Estimates from a network trained on simulations for known or invented materials (not simulated directly)

crystal; space group; method; estimated electronic band gap [eV]
tetragonal Cd5NiCo4; P4/mmm; ML-r2SCAN meta-GGA; 0.00
cubic HfSn3Zr12O32; I-43m; ML-r2SCAN meta-GGA; 4.34
Sc3TeS; P-1; ML-r2SCAN meta-GGA; 0.00
monoclinic CdMgP2S6; C2; ML-r²SCAN+rVV10; 2.86
orthorhombic V2BAs; Cmcm; ML-GGA-PBEsol; 0.00
KNaZrO3; C2/c; ML-r²SCAN+rVV10; 4.46
trigonal ZnSi2GeTe6; P-3; ML-r2SCAN meta-GGA; 0.94
triclinic C20H28AuTe6; P-1; ML-r²SCAN+rVV10; 0.09
orthorhombic Ba7Te4AsS11; Cmcm; ML-r²SCAN+rVV10; 0.00
orthorhombic Zn2Cu3Sr; Cmcm; ML-r2SCAN meta-GGA; 0.00
NaUBr6; C2; ML-r²SCAN+U+rVV10; 1.85
monoclinic CrNaAs2O7; C2; ML-r²SCAN+U; 3.13